Estimates for ideal, clean interfaces

With ML-predicted r²SCAN+rVV10, we obtain for the Cd (10-10)/Ti3Al (10-10) interface a work of interfacial separation of 2.6 J/m².